| Compound | Theory | Remark | Interface separation energy [J/m2] |
|---|---|---|---|
| orthorhombic nickel germanide (101) grown on trigonal CaMg2Bi2(0001) | ML-r2SCAN+rVV10 | this method failed a lab check | 1.47 |
| orthorhombic Hf3AlN(021) grown on cubic tantalum carbide (100) | ML-r2SCAN+rVV10 | this method failed a lab check | 3.32 |